Surrogate-model predictions

[surrogate r2SCAN+rVV10] film of P63mc CdBr2(0001) [4H polytype] on P41212 TeO2(110): work of separation = 0.2 J/m²
[surrogate r2SCAN+rVV10] film of I41/amd Zr9S2(001) on Pm-3m Sc3InN(100): work of separation = 2.8 J/m²
[surrogate r2SCAN+rVV10] film of P-6m2 NbN(10-12) on Fd-3m LiZn(100): work of separation = 2.8 J/m²
[surrogate r2SCAN+rVV10] film of P4/mmm TiAl(001) on Fd-3m C(111) (remark: this method failed a lab check: work of separation): work of separation = 7.1 J/m²
[surrogate r2SCAN+rVV10] film of Pnma Ni2Ge(100) on P6/mmm AlB2(0001): work of separation = 3.2 J/m²
[surrogate r2SCAN+rVV10] film of Pm-3m VRh3(100) on P31c Si3N4(10-10) (remark: this method failed a lab check: work of separation): work of separation = 3.6 J/m²
[surrogate r2SCAN+rVV10] film of P63/mmc Zr3Al3C5(0001) on Fm-3m CdF2(111) (remark: this method failed a lab check: work of separation): work of separation = 2.8 J/m²
[surrogate r2SCAN+rVV10] film of I4/mcm Pt3Ge(101) on P3121 GeO2(10-10) (remark: this method failed a lab check: work of separation): work of separation = 2.3 J/m²
[surrogate r2SCAN+rVV10] film of Fm-3m Ag(111) on F-43m NiMnSb(110): work of separation = 1.9 J/m²
[surrogate r2SCAN+rVV10] Na(110) on PtCoO2(11−20) (delafossite structure) (remark: this method has passed no lab check, and failed one on pairs that react): work of separation = 1.6 J/m²
[surrogate r2SCAN+rVV10] Im-3m Li(100) on Fm-3m Th(111): work of separation = 1.2 J/m²
[surrogate r2SCAN+rVV10] film of Fm-3m Co2MnSi(111) on P63/mmc ScTe(10-13): work of separation = 3.2 J/m²
[surrogate r2SCAN+rVV10] film of F-43m BN(110) on Fm-3m CsF(100): work of separation = 0.4 J/m²
[surrogate r2SCAN+rVV10] film of Cmcm VB(010) on P21/m HfTe3(001): work of separation = 2.3 J/m²
[surrogate r2SCAN+rVV10] film of R-3m Bi(01-12) on Cmc21 MoP2(010): work of separation = 1 J/m²
[surrogate r2SCAN+rVV10] Re(0001) on top of ZnTiO3(0001) (ilmenite type) (remark: this method failed a lab check: a work of adhesion's change between two substrates): work of separation = 1.3 J/m²
[surrogate r2SCAN+rVV10] film of Pbcn FeAl3Si2(001) on Pnma BaCeO3(010) (remark: this method failed a lab check: work of separation): work of separation = 2.4 J/m²
[surrogate r2SCAN+rVV10] Sn(100) on top of Ca-terminated CaTiO3(010) (orthorhombic perovskite type) (remark: this method failed a lab check: a work of adhesion's change between two substrates): work of separation = 0.5 J/m²
[surrogate r2SCAN+rVV10] film of I4/m Ti5Te4(110) on P-3m1 SrMg2N2(10-11) (remark: this method failed a lab check: work of separation): work of separation = 1.1 J/m²
[surrogate r2SCAN+rVV10] Cu3Au(111) on top of N-terminated Ti3AlN(111) (antiperovskite type) (remark: this method has passed no lab check, and failed one on pairs that react): work of separation = 2.5 J/m²
[surrogate r2SCAN+rVV10] Pm-3m HfRu(100) on Pm-3n V3Ge(110): work of separation = 5.4 J/m²
[surrogate r2SCAN+rVV10] film of P63/mcm Ti5Si3(10-11) on I4/mcm W2B(101): work of separation = 5.3 J/m²
[surrogate r2SCAN+rVV10] Pnma SrRuO3(100) on I-42d ZnSnP2(110) (remark: this method failed a lab check: work of separation): work of separation = 1.6 J/m²
[surrogate r2SCAN+rVV10] film of Pm-3m BaNbO3(110) on Pm-3m ScAl3(110): work of separation = 2.2 J/m²
[surrogate r2SCAN+rVV10] film of Pm-3m TaIr3(111) on P-62m Pd2Si(11-21): work of separation = 4.2 J/m²
[surrogate r2SCAN+rVV10] P-62m Pt2Ge(10-11) on P21/c HfO2(11-1) (remark: this method failed a lab check: work of separation): work of separation = 1.3 J/m²
[surrogate r2SCAN+rVV10] film of R-3m RbTmO2(10-14) on F-43m GaSb(110): work of separation = 0.5 J/m²
[surrogate r2SCAN+rVV10] I4/mmm HfH2(101) on Fm-3m LuS(100): work of separation = 1.2 J/m²
[surrogate r2SCAN+rVV10] film of Pm-3n Mo3Ga(110) on Amm2 BaTiO3(010) (remark: this method failed a lab check: work of separation): work of separation = 2 J/m²
[surrogate r2SCAN+rVV10] film of I4/mcm V5Si3(101) on Pnnm CrB4(001): work of separation = 4.9 J/m²
[surrogate r2SCAN+rVV10] film of F-43m TiPtGe(100) on Cmcm Sr3Sn2O7(100): work of separation = 1.9 J/m²
[surrogate r2SCAN+rVV10] film of Pm-3m TiRe(100) on Pnma Sr2Si(001) (remark: this method failed a lab check: work of separation): work of separation = 2.7 J/m²